Machine-learning estimates, not calculations

When a nearest-neighbor pair of a Re_Ce substitution and a fluorine atom occupying an oxygen site in fluorite CeO2 is calculated with ML-HSE06, the energy released by the reaction F_O(+1) + Re_Ce(0) → F_O–Re_Ce(+1) is 0.17 eV.